Estimates, from a fitted model

ML-estimated total thermal conductivity [W/(m K)]:
Cd2P3Mo9 is 13.3
Cd0.05Si0.95 is 20.0
BeSiSb2 is 37.7
Zr0.87Ti0.13CoSb is 11.4
CuCrI2 is 1.49
Cu0.88Ag0.09Pb0.01InTe2 is 2.51
CsPr(WO4)2 is 2.13
Ti0.79W0.21C is 28.9
Y5Fe2Se2 (space group Cmcm, #63) is 1.91
Zr0.91Ti0.09RhBi is 5.0
Tm0.84Dy0.16NiSn is 14.8
LiAlSn is 9.6
BaAl2GeS6 is 1.01
SrV2BN5 is 5.8
Ca2ZnSiO5 is 2.65
CS is 7.1
CaH4WO6 (space group C2/c) is 1.70
Tl3AsTe3 is 0.374
Pd0.909B1.8C0.2 is 26.7
Ba3Ga8Ge3Te21 is 0.62
KErZnTe3 is 0.99
Zr0.04Hf0.96F4 is 3.82
NdCuRh8Mo2 is 15.8
BaCe2Se4 (space group Pnma) is 1.01
BaBe2As2 is 4.21
ZnO0.96S0.04 is 19.2
ZnIn6Te2 is 3.91
As0.968In0.15Mn0.85 is 5.5
Dy2GeMo2W2S13 is 2.66
RbPd2Br5 is 0.92
Er0.98Sc0.02VO4 (space group I41/amd) is 7.3
As2S6O21 is 1.94